Estimates from a network trained on simulations for real and hypothetical materials (not calculations):

crystal  symmetry  case  theory  heat of solution from its element [eV]
Ir  Fm-3m  single copper impurity atom  ML-DFT-r2SCAN  0.5